Estimates, from a fitted model

# ML-estimated formation enthalpy [eV/at.]; ML-estimated Debye characteristic temperature [kelvin]; ML-estimated point of fusion [K]; ML-estimated volume per atom [Å³]
ErEuO3 (Pnma) is -3.74 390 2450 14.00
K$_{3}$GdCl$_{4}$O$_{10}$ is -1.11 240 650 16.95
Sn1.03Te0.7O0.3 is -0.57 180 876 28.3
ZnCd2 is -0.01 230 577 19.58
Tb4Ga12Ni is -0.58 330 1277 18.47
Nd2Ni2Al is -0.43 250 1215 20.2
Ba$_{3}$Y$_{6}$Hf$_{6}$P$_{2}$S$_{29}$ is -1.89 280 1612 22.7
RbC$_{3}$ is 0.12 210 1036 21.4
Rb2As8O13 is -1.53 240 750 17.23
RuSi$_{2}$ (Pnnm) is -0.50 600 1785 13.82
Zn11Cd2 is -0.03 300 645 16.29
Sr$_{2}$HfGe$_{2}$ is -0.65 240 1666 27.0
HoTiH4 is -0.56 440 1338 9.23
Al$_{3.9}$In$_{0.1}$N$_{0.8}$ is -0.26 490 1076 15.77
Cs$_{2}$C$_{2}$S$_{4}$ is -0.62 130 633 29.3
Ce$_{0.92}$Eu$_{0.08}$O$_{1.925}$ is -3.79 440 2709 13.46
NiH6WO7 is -1.35 400 767 8.86
RbIBr$_{2}$ is -1.12 110 522 37.8
K2MnSi3O9 is -2.75 510 1323 13.58
Ce$_{2}$Mn$_{3}$Te$_{7}$ is -1.01 190 1355 28.4
Cu$_{2}$Ga$_{2}$ is -0.13 340 760 14.09
Y$_{1.5}$ReBi$_{12.38}$O$_{24.62}$ is -1.54 250 1252 15.88
MnZnGa$_{4}$S$_{8}$ is -0.98 310 1397 21.3
EuIn$_{3}$ is -0.49 180 1167 26.1
Ag$_{3}$SbTe$_{3}$ is -0.12 110 730 27.7
LuPd$_{2}$ is -0.87 240 1872 17.68
Li$_{2}$TiS$_{3}$ is -1.52 390 1187 16.35
Y$_{5}$Rh$_{3}$ (P4/mmm) is -0.71 200 1389 23.4
ZnIn$_{2}$Se$_{1.1}$Te$_{2.9}$ is -0.53 190 1152 31.1
F$_{2}$IRb is -1.95 150 574 24.0
Mg0.93Cu0.07O is -2.94 840 2444 9.38
ordered BaS$_{0.1875}$Se$_{0.8125}$ is -2.34 210 2073 35.0